Machine-learning estimates, not calculations

Within ML-estimated r²SCAN+rVV10, AlB2-type ThNi2(10-11) on top of rhombohedral Ti2O3(11-20) is found to have a work of separation (WoS) of 2.1 J/m^2.
α2-Ti3Al(0001) on top of bcc Nb(100) was studied in ML-estimated r²SCAN+rVV10, where its work of separation (WoS) equals 3.9 J/m^2.
Within ML-estimated r²SCAN+rVV10, hexagonal Mg(0001) on top of rhombohedral Ba3Nb2O8(0001) (remark: this method failed a lab check: work of separation) is found to have a work of separation (WoS) of 0.5 J/m^2.
Within ML-estimated r²SCAN+rVV10, β-Mo2N(001) on top of cubic Si(100) (remark: this method failed a lab check: work of separation) is found to have a work of separation (WoS) of 2.9 J/m^2.
P42/mnm RuO2(110) on P6/mmm ScB2(10-11) was studied in ML-estimated r²SCAN+rVV10, where its work of separation (WoS) equals 3.4 J/m^2.
B2 TbMg(110) on top of kagome CoSn(20-21) was studied in ML-estimated r²SCAN+rVV10, where its work of separation (WoS) equals 2.3 J/m^2.
tetragonal Nb5Si3(100) on top of hexagonal Co(10-11) was studied in ML-estimated r²SCAN+rVV10, where its work of separation (WoS) equals 4.4 J/m^2.
B2 TiTc(100) on top of cubic antiperovskite K3AuO(110) was studied in ML-estimated r²SCAN+rVV10 (remark: this method failed a lab check: work of separation), where its work of separation (WoS) equals 1.4 J/m^2.
L12 CuAu3(111) on top of rhombohedral AlF3(10-11) was studied in ML-estimated r²SCAN+rVV10 (remark: this method failed a lab check: work of separation), where its work of separation (WoS) equals 0.3 J/m^2.
P63/mmc Mg(10-11) on P-3m1 PtTe2(0001) was studied in ML-estimated r²SCAN+rVV10, where its work of separation (WoS) equals 0.9 J/m^2.
hexagonal WC(10-10) on top of trigonal SrZn2P2(0001) was studied in ML-estimated r²SCAN+rVV10 (remark: this method failed a lab check: work of separation), where its work of separation (WoS) equals 1.4 J/m^2.
Within ML-estimated r²SCAN+rVV10, cubic LaPb3(111) on top of InSe(0001) (P-6m2) (remark: this method failed a lab check: work of separation) is found to have a work of separation (WoS) of 0.5 J/m^2.
Within ML-estimated r²SCAN+rVV10, D03 LaMg3(110) on top of hexagonal Ho(10-10) is found to have a work of separation (WoS) of 2 J/m^2.
monoclinic YTaO4(001) on top of rhombohedral ZnPtF6(01-12) was studied in ML-estimated r²SCAN+rVV10, where its work of separation (WoS) equals 1.1 J/m^2.
Within ML-estimated r²SCAN+rVV10, Fm-3m Pd(111) on Pm-3m Ti3AlN(111) is found to have a work of separation (WoS) of 5.3 J/m^2.
Within ML-estimated r²SCAN+rVV10, rhombohedral NaYS2(10-14) on top of orthorhombic Au2O3(110) is found to have a work of separation (WoS) of 2.5 J/m^2.